ML-r2SCAN meta-GGA predicts that Al₂Si₂O₇ in Fd3̄m, cubic has a birefringence Δn of 0.000.